Task: estimate the ML-r2SCAN+rVV10 with HSE06 band edges result for P63mc CdSe(11-20) on Fm-3m CaSe(100).
Answer: valence offset (film less substrate) 0.05 eV

Task: estimate the ML-r2SCAN+rVV10 with HSE06 band edges result for the ZnTiO3 (10-14) (R-3)/InGaAs2 (100) (P-4m2) [zincblende (110)] heterojunction.
Answer: valence offset (film less substrate) -3.17 eV